# Predictions of a model fitted to DFT for real and hypothetical materials (not first-principles results)

Formula, Symmetry, System, Functional, Remark, Result
In0.75Ga0.25As0.75Sb0.25/In0.25Al0.75As0.25Sb0.75 on In0.9625Ga0.0375P(001), -, -, ML-HSE06 + SOC, this method failed a lab check, CBO (In₀.₂₅Al₀.₇₅As₀.₂₅Sb₀.₇₅ relative to In₀.₇₅Ga₀.₂₅As₀.₇₅Sb₀.₂₅) 0.9 eV
Ce3SbO2, P-3m1, -, ML-r²SCAN+rVV10, -, plasma energy 1.4 eV
rhombohedral Cd₂FeGePt₅Au, "R3̄m, rhombohedral", -, ML-r²SCAN, -, K_0 171 GPa
cubic Mg₃ZnSe₄, "P4̄3m, cubic", "neutral vacant Se site (Va_Se), under selenium-rich conditions", ML-r²SCAN, -, energy of formation 4.3 eV
monoclinic C₁₂H₁₉NO₇, "P2₁, monoclinic", "neutral vacant C site (Va_C), under carbon-rich conditions", ML-r²SCAN, -, energy of formation 0.3 eV
tetragonal SrCa₄O₅, "I4/m, tetragonal", "(121) slab, from the bulk band edges", ML-r²SCAN, -, IP 4.3 eV
cubic bismuth tin oxide, "Fd3̄m, cubic", -, ML-r²SCAN, -, electron effective mass m* 0.7 m_0
orthorhombic TaTi₁₂B₁₈Mo₂, "Amm2, orthorhombic", -, ML-r²SCAN, -, formation energy per atom -1.0 eV atom⁻¹
β-(AlₓGa₁₋ₓ)₂O₃ (x = 0.375)/β-Al₀.₂₅In₀.₅Ga₁.₂₅O₃ heterojunction on a (010) β-In₀.₂₅Ga₁.₇₅O₃ substrate, -, -, an ML model of a dielectric-dependent hybrid + SOC, this method failed a lab check, VBO (β-Al₀.₇₅Ga₁.₂₅O₃ relative to β-Al₀.₂₅In₀.₅Ga₁.₂₅O₃) -0.1 eV
monoclinic Ni₈SiB₂, "C2/m, monoclinic", (001) slab, ML-PBEsol, -, surface formation energy 2.4 J/m^2
"Sb₃Ru electrode on amorphous hafnium oxide, interfacial oxygen 4.5 nm⁻²", -, -, ML-r²SCAN, a learned potential made the glass; this method failed a lab check, WF_eff 5.1 eV
Zr impurity in Al at T = 850 K, -, -, ML-r²SCAN, -, GB segregation free energy -0.4 eV
VCu4AgBiSb4As, Cm, -, ML-r²SCAN+rVV10, -, K_0 79 GPa
Ba4LaAsS4, I4/m, (001) surface, ML-r²SCAN+rVV10, -, surface formation energy 0.5 J/m^2
EuCu(SeO3)2, C2/c, (10-1) surface, ML-r²SCAN, -, vacuum work function 5.7 eV
amorphous Hf₁₈.₃Zr₁₁Si₄O₆₆.₇, -, -, ML-r²SCAN+rVV10, a learned potential made the glass, ρ 7.3 g/cm³
amorphous Ti37Hf32Zr31 oxide, -, -, ML-r²SCAN, a learned potential made the glass, ε_s 24
fluorite calcium fluoride (110)/cubic magnesium stannide (110) interface, -, -, ML-r²SCAN+rVV10 with HSE06 band edges, -, VBO (CaF₂ relative to Mg₂Sn) -7.2 eV
amorphous Pb65Al35 oxide, -, -, ML-r²SCAN with HSE06's shift, a learned potential made the glass; this method failed a lab check, predicted band gap energy by the Tauc method 3.0 eV
monoclinic copper germanium sulfide (010)/orthorhombic ZrGeTe₄ (010) interface, -, -, ML-r²SCAN+rVV10 with HSE06 band edges, -, VBO (Cu₂GeS₃ relative to ZrGeTe₄) -0.5 eV
Y2NbPt9, I4mm, -, ML-r²SCAN, -, elastic shear modulus 84 GPa
monolayer h-BN on TiTe2, -, -, ML-r²SCAN+rVV10, -, unrelaxed W_sep 0.3 J/m^2
cubic Pd₂CuSn, "Fm3̄m, cubic", -, ML-r²SCAN, -, K_0 157 GPa
amorphous Ge26Ga6Te50Se18, -, -, an ML model of a learned potential, -, ρ 5.1 g/cm³